Estimates from a network trained on simulations for known or invented materials (not calculations)

[ML-r2SCAN+U and HSE06] Ti5W3O20 (space group P1): static k value = 36.5
[ML-r2SCAN] SO (010) (space group P2_12_12_1), from the bulk band edges: E_vac − E_VBM = 6.63 eV
[ML-r2SCAN] Na2NbAl3VH3O12 (space group P-1): CBM effective mass = 15.1 m_0
[ML-r2SCAN] SnSb4Te7 (space group P2_1/m): high-frequency dielectric constant ε∞ (r2SCAN) = 28.0
[ML-HSE06+SOC] GaAs/AlAs0.6875P0.0625Sb0.25 interface on a (001) GaAs substrate (remark: this method failed a lab check): valence band step from AlAs0.6875P0.0625Sb0.25 to GaAs = 0.09 eV
[ML-r2SCAN+rVV10 with HSE06 band edges] cubic ScPt(110)/tetragonal TeO2(110) (remark: this method failed a lab check): n-SBH = 1.48 eV
[ML-r2SCAN] CaVAu4 (space group Pmmm): plasma energy ħω_p = 3.24 eV
[ML-r2SCAN+rVV10] amorphous Sr0.43Hf0.29Si0.28O1.57 (remark: a learned potential made the glass): formation energy per atom = -3.39 eV/atom
[ML-HSE06] Sr2MgTeO6 (space group R-3): static k value = 15.2
[ML-HSE06] Y2CdGe4CO13 (space group P2_1): predicted E_gap = 4.51 eV
[ML-r2SCAN] CaCoC (space group P4_2/mmc): shear elastic modulus = 53 GPa
[ML-r2SCAN+rVV10 with HSE06 band edges] Pnma Sr2Si(001) on Pm-3m BaSnO3(100): valence band step from BaSnO3 to Sr2Si = 3.25 eV
[ML-r2SCAN] Mn2NiPd (space group P4/mmm): plasma energy ħω_p = 4.04 eV
[ML-r2SCAN+rVV10 with HSE06 band edges] BiAl2Se4 (space group P4/nnc), point defect F_Se, in the growth that favours it most (remark: further charges may be stable): formation energy with the Fermi level at midgap = 1.37 eV
[ML-r2SCAN with HSE06's shift] amorphous Si0.59Sr0.25Al0.16O1.67 (remark: a learned potential made the glass; this method failed a lab check): predicted Tauc optical gap = 6.41 eV
[ML-r2SCAN] amorphous Si45Sc41La14 oxynitride with 19% N (remark: a learned potential made the glass): formation energy per atom = -2.97 eV/atom
[ML-r2SCAN] Ca6CoAg3Sb9Pd12 (space group P-4m2): formation energy = -0.66 eV/atom
[ML-r2SCAN] Zr5AsRu5 (20-1) (space group C2/m): E_vac − EF = 3.96 eV
[ML-r2SCAN] ZrFeTm (space group P-62m): formation energy = 0.02 eV/atom
[an ML model of the study of a defect (r2SCAN, against HSE06's band edges)] Mg2ZnGeS4 (space group I-42m), point defect Ta_Mg (remark: further charges may be stable): defect formation energy for a midgap Fermi level, minimized over the allowed atomic chemical potentials = 2.88 eV
[ML-r2SCAN] GaSb(110)–Ti3Rh5 interface: interfacial energy = 0.55 J m-2
[ML-r2SCAN+rVV10 with HSE06 band edges] WSSe monolayer (S side down) in contact with In(101) (remark: this method failed a lab check): n-SBH = 0.25 eV
[ML-r2SCAN+rVV10 with HSE06 band edges] Au(001)/Zr-terminated CaZrO3(010): n-SBH = 2.83 eV
[ML-r2SCAN] In2(ClPO3)3 (space group P6_3/m): electronic dielectric constant = 2.62